ML estimates for possibly hypothetical materials (not calculations)

With ML-r2SCAN with HSE06's shift, we obtain for amorphous Nb0.59Si0.28Ti0.1Zr0.03O2.295 (remark: a learned potential made the glass; this method failed a lab check) an estimated Tauc-plot optical bandgap of 4.3 eV.
Calculations on LaOF(001) (P4/nmm) with a Sn(100) (I41/amd) overlayer, fit 3 with ML-r2SCAN+rVV10 with HSE06 band edges (remark: this method failed a lab check) yield a φBn of 3.2 eV.